Values estimated by a neural network for possibly hypothetical materials (not first-principles results)

Cu₁₀Si₃ in P6₃/m, no. 176; ML-r2SCAN; resistivity times mean free path 13.1 ×10⁻¹⁶ Ω m²